Surrogate-model predictions

ML-HSE06 gives Ti on Hf's site next to interstitial Hf in monoclinic HfO2 a binding energy of the neutral pair of 2.66 eV.

surrogate HSE06 predicts that Sc on Al's site next to Ti on Al's site in θ-Al2O3 (remark: shallow levels aren't counted) has a 0/-1 level below the conduction band minimum of 1.01 eV.

ML-predicted HSE06 gives Pd substituting for Si immediately neighbouring a single Li atom replacing C in 4H-SiC a stabilization energy of the pair in Li_C(0) + Pd_Si(0) → Li_C–Pd_Si(0) of 2.54 eV.